{"compound": "In24WAs7Te24", "space_group": "Cm", "method": "ML-r²SCAN+rVV10", "shear modulus [GPa]": 15.2}
{"compound": "LaBiO₃", "space_group": "Pnma", "method": "ML-r2SCAN", "shear modulus [GPa]": 38.2}
{"compound": "Co₄Sn₃AsP₂₀Ir₄", "space_group": "P4/mmm", "method": "ML-r2SCAN", "shear modulus [GPa]": 101}
{"compound": "Pd15CuIn4", "space_group": "P4/mmm", "method": "ML-r2SCAN", "shear modulus [GPa]": 38.8}
{"compound": "KLa₄GaCr₄", "space_group": "P2/m", "method": "ML-r²SCAN+rVV10", "shear modulus [GPa]": 12.8}
{"compound": "Dy₃YAlGa₆Pd₅", "space_group": "P4/nmm", "method": "ML-r2SCAN", "shear modulus [GPa]": 32.6}
{"compound": "Rh3Cu", "space_group": "P4/mmm", "method": "ML-r2SCAN", "shear modulus [GPa]": 124}
{"compound": "BaAgLa", "space_group": "C2/m", "method": "ML-r2SCAN", "shear modulus [GPa]": 9.2}